Estimated by a model fitted to DFT

surrogate HSE06 gives Ni on Al's site next to interstitial H in wurtzite AlN (remark: shallow levels aren't counted) an energy of the 0/-2 transition above the valence band top of 4.05 eV.

ML-predicted HSE06 predicts that a La_Ga substitution next to Lu replacing a Ga atom in monoclinic Ga2O3 (remark: shallow levels aren't counted) has a transition level above valence band (+1/0) of 0.59 eV.

ML-HSE06 gives the first-neighbour pair formed by K on the In sublattice and the Be_In substitutional defect in InGaZnO4 in P2/m (an ordered alloy) (remark: shallow levels aren't counted) an energy of the 0/-1 transition above the valence band top of 0.98 eV.

surrogate HSE06 gives an extra, interstitial oxygen atom next to a Zn_i interstitial in zinc-blende ZnSe (remark: shallow levels aren't counted) a +2/0 ionization level above the VBM of 2 eV.

ML-HSE06 gives Zn occupying one Zr site paired with the Cd-on-Zr substitution at nearest-neighbour distance in monoclinic ZrO2 (remark: shallow levels aren't counted) a 0/-1 level, VBM-referenced of 1.13 eV.

estimated HSE06 predicts that a Nb_Hf substitution next to substitutional niobium on the hafnium sublattice in monoclinic HfO2 (remark: shallow levels aren't counted) has a ε(0/-1) − E_V of 4.45 eV.

surrogate HSE06 gives the first-neighbour pair formed by one Na atom in place of a host Ca atom and the In-on-Ca substitution in fluorite CaF2 (remark: shallow levels aren't counted) a transition level for +1/0 relative to the VBM of 0.87 eV.

ML-predicted HSE06 predicts that a nearest-neighbor pair of Na on the Ga site and Mo in place of one Ga atom in zinc-blende GaSb (remark: shallow levels aren't counted) has an energy of the 0/-1 transition above the valence band top of 0.06 eV.

ML-predicted HSE06 gives the first-neighbour pair formed by one As atom in place of a host Si atom and a single S atom replacing Si in 4H-SiC (remark: shallow levels aren't counted) a transition level above valence band (+1/0) of 3.04 eV.

ML-HSE06 gives substitutional In on the Ge site and a single Nb atom replacing Ge side by side in quartz-type GeO2 (remark: shallow levels aren't counted) a 0/-1 thermodynamic level (from VBM) of 5.32 eV.

surrogate HSE06 gives the N vacancy with the W_B substitutional defect as its nearest neighbour in bulk hexagonal BN (remark: shallow levels aren't counted) a -1/-2 level, VBM-referenced of 5.33 eV.

ML-estimated HSE06 gives an extra, interstitial F atom paired with a H interstitial in diamond (remark: shallow levels aren't counted) a ε(0/-1) referenced to the valence band edge of 3.65 eV.

ML-predicted HSE06 gives substitutional As on the Si site immediately neighbouring an interstitial N atom in α-quartz SiO2 in P3221 (remark: shallow levels aren't counted) a transition level above valence band (+2/+1) of 0.72 eV.

ML-predicted HSE06 predicts that C on O's site next to Ta on Al's site in θ-Al2O3 (remark: shallow levels aren't counted) has a ε(+1/0) above the valence band maximum of 3.52 eV.

ML-predicted HSE06 gives Au occupying one Ge site directly beside a single In atom replacing Ge in Ge-I (remark: shallow levels aren't counted) a -1/-2 thermodynamic level (from VBM) of 0.5 eV.

estimated HSE06 gives a complex of boron substituting for silicon and lanthanum replacing a silicon atom in beta-Si3N4 (remark: shallow levels aren't counted) a ε(-1/-2) referenced to the valence band edge of 2.37 eV.

ML-estimated HSE06 gives a nearest-neighbor pair of Te on the O site and Cu replacing an In atom in cubic In2O3 (remark: shallow levels aren't counted) a E(0/-2) − E_VBM of 2.32 eV.

ML-predicted HSE06 gives the nearest-neighbour configuration of one Na atom in place of a host La atom and a single Nb atom replacing La in hexagonal La2O3 (remark: shallow levels aren't counted) a E(+2/0) − E_VBM of 0.99 eV.

ML-HSE06 gives P on Zn's site next to interstitial Li in zincite (ZnO) (remark: shallow levels aren't counted) a transition level above valence band (+4/+2) of 1.31 eV.

ML-HSE06 gives In in place of one Mg atom next to substitutional Ti on the Mg sublattice in MgO in Fm-3m (remark: shallow levels aren't counted) a location of ε(+3/+2) above the valence band edge of 2.65 eV.

surrogate HSE06 predicts that Ti on Hf's site next to W on Hf's site in Hf0.5Zr0.5O2 in hafnia's polar orthorhombic form, with Hf and Zr in alternate (001) planes (remark: shallow levels aren't counted) has a ε(+2/+1) referenced to the valence band edge of 3.18 eV.

surrogate HSE predicts that the C interstitial adjacent to the vanadium interstitial in Si-I (remark: shallow levels aren't counted) has an ε(0/1-) − E_v of 1.06 eV.

ML-predicted HSE06 predicts that the In_B-Si_As pair in cubic BAs in F-43m (remark: shallow levels aren't counted) has a transition level above valence band (0/-1) of 0.23 eV.

ML-predicted HSE06 predicts that the O_N-K_i pair in orthorhombic Si2N2O (remark: shallow levels aren't counted) has a position of the 0/-2 level above the VBM of 5.27 eV.